# Properties predicted by machine learning for real and hypothetical materials (not calculations)

With ML-HSE06+SOC, we obtain for the interface of In₀.₆₂₅Ga₀.₃₇₅As with AlAs₀.₆₈₇₅P₀.₃₁₂₅ grown on In₀.₇₅Ga₀.₂₅P(001) (remark: this method failed a lab check) a valence band offset ΔE_v (positive if lower in the second layer) of 0.7 eV.
With ML-HSE06+SOC, we obtain for the interface of Al₀.₂₅Ga₀.₇₅Sb with In₀.₃₇₅Al₀.₆₂₅As₀.₈₁₂₅Sb₀.₁₈₇₅ grown on GaSb(001) (remark: this method failed a lab check) a valence band offset ΔE_v (positive if lower in the second layer) of 0.5 eV.
With ML-HSE06+SOC, we obtain for ZnSe0.1875Te0.8125/AlAs0.5Sb0.5 on GaAs(001) (remark: this method failed a lab check) a valence band offset ΔE_v (positive if lower in the second layer) of -0.1 eV.
With ML-HSE06+SOC, we obtain for the interface of Al₀.₁₈₇₅Ga₀.₈₁₂₅As₀.₂₅Sb₀.₇₅ with In₀.₂₅Al₀.₇₅As grown on In₀.₇₅Al₀.₂₅As(001) (remark: this method failed a lab check) a valence band offset ΔE_v (positive if lower in the second layer) of 0.7 eV.
With ML-HSE06+SOC, we obtain for Zn0.1875Cd0.8125S/In0.75Al0.25As0.5625P0.4375 on Al0.875Ga0.125As(001) (remark: this method failed a lab check) a valence band offset ΔE_v (positive if lower in the second layer) of -1.3 eV.
With ML-HSE06+SOC, we obtain for In0.375Ga0.625As/In0.3125Al0.6875As0.875P0.125 on InP(001) (remark: this method failed a lab check) a valence band offset ΔE_v (positive if lower in the second layer) of 0.4 eV.
With ML-HSE06+SOC, we obtain for the interface of In₀.₁₈₇₅Ga₀.₈₁₂₅As₀.₂₅Sb₀.₇₅ with Ge grown on GaAs(001) (remark: this method failed a lab check) a valence band offset ΔE_v (positive if lower in the second layer) of 0.4 eV.
With ML-HSE06+SOC, we obtain for the interface of AlAs with Al₀.₅Ga₀.₅As₀.₅P₀.₅ grown on Al₀.₂₅Ga₀.₇₅P(001) (remark: this method failed a lab check) a valence band offset ΔE_v (positive if lower in the second layer) of 0.0 eV.
Calculations on In0.5Ga0.5As/Si0.78125Ge0.21875 on Ge(110) with ML-HSE06+SOC (remark: this method failed a lab check) yield a valence band offset ΔE_v (positive if lower in the second layer) of 0.2 eV.
Calculations on Si0.6875Ge0.21875Sn0.09375/Si0.78125Sn0.21875 on Ge(001) with ML-HSE06+SOC (remark: this method failed a lab check) yield a valence band offset ΔE_v (positive if lower in the second layer) of 0.0 eV.
Calculations on the interface of In₀.₈₁₂₅Al₀.₁₈₇₅As with In₀.₀₆₂₅Al₀.₇₅Ga₀.₁₈₇₅As grown on GaSb(001) with ML-HSE06+SOC (remark: this method failed a lab check) yield a valence band offset ΔE_v (positive if lower in the second layer) of 0.0 eV.
With ML-HSE06+SOC, we obtain for Hg0.3125Mg0.6875S/AlAs0.1875P0.8125 on Ge(110) (remark: this method failed a lab check) a valence band offset ΔE_v (positive if lower in the second layer) of -1.0 eV.